Surrogate-model predictions

Crystal & Space group & Case & Method & Remark & Result \\
\hline
rutile GeO2 & - & complex of a C atom occupying an O site and Ga in place of one Ge atom & estimated HSE06 & - & binding energy of the neutral pair 1.99 eV \\
HfSiO4 & I41/amd & Al-on-Si substitution with F at an interstitial site as its nearest neighbour & ML-estimated HSE06 & shallow levels aren't counted & E(0/-1) − E_VBM 1.61 eV \\
In0.5Ga0.5As, with In and Ga in alternate (001) planes (the real alloy is mostly random) & - & Ag on In's site next to Cd on Ga's site & surrogate HSE06 & shallow levels aren't counted & transition level above valence band (-1/-2) 0.36 eV \\
C & Fd-3m & Sn on C's site next to interstitial Cr & ML-estimated HSE06 & - & charge-neutral pair binding energy 1.32 eV \\
4H-SiC & P63mc & Se in place of one Si atom beside Ge substituting for C & ML-estimated HSE06 & - & binding energy (positive if they attract) (Fermi level at the valence band's top) 0.29 eV \\
Al2O3 & C2/m & Mo atom at an interstitial site in charge state +1, θ-phase & estimated r2SCAN & - & migration barrier 0.54 eV \\
Ge & Fd-3m & mobile interstitial Mn with charge +2, diamond-cubic & ML-estimated r2SCAN & - & migration barrier 0.51 eV \\
HfO2 & Pca21 & La atom occupying a Hf site next to P in place of one O atom & estimated HSE06 & shallow levels aren't counted & +4/+2 ionization level above the VBM 2.19 eV \\
m-ZrO2 & - & La on the Zr sublattice as a nearest neighbour of a single P atom replacing O & ML-predicted HSE06 & - & complex binding energy with E_F at the host's own trapped hole's level 0.84 eV \\
B4 ZnO & - & S on O's site next to interstitial O & ML-predicted HSE06 & shallow levels aren't counted & location of ε(+1/0) above the valence band edge 0.73 eV \\
wurtzite BeO & P63mc & Zr-on-Be substitution and F occupying one O site on neighbouring sites & ML-estimated HSE06 & shallow levels aren't counted & -2/-3 charge-state transition energy above the VBM 8.63 eV \\
zinc-blende InP & F-43m & W_In-Zn_In complex & estimated HSE06 & shallow levels aren't counted & ε(+1/0) referenced to the valence band edge 0.97 eV \\
SiGe, ordered as zinc blende (the real alloy is random) & - & complex of P substituting for Si and a Ta atom occupying a Ge site & surrogate HSE06 & shallow levels aren't counted & thermodynamic charge transition level (+1/0) from the valence band 0.79 eV \\
zinc-blende GaAs & F-43m & V_Ga-F_i pair & surrogate HSE06 & shallow levels aren't counted & energy of the +1/0 transition below the conduction band bottom 1.33 eV \\
LiTaO3 & R3c & +1 state of the Ru interstitial, rhombohedral & ML-estimated r2SCAN & - & migration enthalpy 1.92 eV \\
AlAs & F-43m & Ru(i) carrying total charge +4, zinc-blende & ML-r2SCAN & - & energy barrier for diffusion (excluding formation) 1.86 eV \\
cubic Y2O3 & Ia-3 & Cl occupying one O site with the Na interstitial as its nearest neighbour & ML-HSE06 & - & stabilization energy of the pair in Cl_O(-1) + Na_i(0) → Cl_O–Na_i(-1) 0.32 eV \\
alpha-quartz SiO2 & P3221 & Sr occupying one Si site in the first coordination shell of the C_i defect & ML-HSE06 & - & binding energy evaluated at mid-gap 3.17 eV \\
HfZrO4 & Pc & vacancy left by a missing O atom immediately neighbouring one Cu atom in an interstitial position, an ordered alloy & surrogate HSE06 & - & binding energy (positive if they attract) (v_O(+2) + Cu_i(+1) → v_O–Cu_i(+3)) 0.38 eV \\
zinc-blende CdTe & - & nearest-neighbor pair of a Cu interstitial and a Cl atom occupying a Te site & surrogate HSE06 & - & defect-pair binding energy for Cl_Te(+1) + Cu_i(+1) + 2 e⁻ → Cl_Te–Cu_i(0) 0.14 eV \\
zircon-type ZrSiO4 & - & nearest-neighbor pair of the silicon vacancy and carbon in place of one zirconium atom & ML-estimated HSE06 & shallow levels aren't counted & energy of the 0/-1 transition above the valence band top 2.14 eV \\
zinc-blende GaSb & - & -1 state of diffusing P interstitials & estimated r2SCAN & - & migration energy 0.78 eV \\
cuprite Cu2O & - & 1NN complex of the Ca_Cu substitutional defect with N at an interstitial site & ML-HSE06 & shallow levels aren't counted & thermodynamic charge transition level (+1/0) from the valence band 0.37 eV \\
cubic In2O3 & - & Ba on the In sublattice and the Al-on-In substitution on neighbouring sites & ML-estimated HSE06 & shallow levels aren't counted & transition level above valence band (+1/0) 0.62 eV \\